Machine-learning estimates, not calculations

## I4/m Hf5Te4(110) on I41/amd Sn(100)
ML-r²SCAN+rVV10 results
ideal work of separation: 1.07 J m-2

## CsCl-type TmTl(111)/MoSi2-type TaNi2(110) junction
ML-r²SCAN+rVV10 results
ideal work of separation: 2.98 J m-2

## trigonal Sc2C(0001)/cubic SrCl2(111) junction
ML-r²SCAN+rVV10 results
remark: this method failed a lab check: work of separation
ideal work of separation: 0.7 J m-2

## trigonal Ni2In3(10-10)/CsCl-type NdZn(111) junction
ML-r²SCAN+rVV10 results
ideal work of separation: 2.75 J m-2

## rutile IrO2(100)/WC-type ZrTe(11-20) junction
ML-r²SCAN+rVV10 results
ideal work of separation: 3.56 J m-2

## cubic Th3P4(110)/rhombohedral GeTe(11-20) junction
ML-r²SCAN+rVV10 results
ideal work of separation: 1.04 J m-2

## hexagonal Hf(0001)/cubic Ir3Ge7(100) junction
ML-r²SCAN+rVV10 results
ideal work of separation: 3.71 J m-2

## rhombohedral Ni3Se2(01-12)/tetragonal Nb5Te4(100) junction
ML-r²SCAN+rVV10 results
ideal work of separation: 0.78 J m-2

## W(110) coating on Al-terminated aluminium diboride-structured AlB2(0001)
ML-r²SCAN+rVV10 results
remark: this method has passed no lab check, and failed one on pairs that react
ideal work of separation: 4.87 J m-2

## L21 Co2MnAl(100)/TiSi2(010) [Cmcm] junction
ML-r²SCAN+rVV10 results
ideal work of separation: 4.13 J m-2

## orthorhombic Ba2PdF6(100)/cubic GeTe(100) junction
ML-r²SCAN+rVV10 results
ideal work of separation: 0.58 J m-2

## hexagonal Al5C3N(0001)/orthorhombic ScAlN2(100) [wurtzite (11-20)] junction
ML-r²SCAN+rVV10 results
ideal work of separation: 1.32 J m-2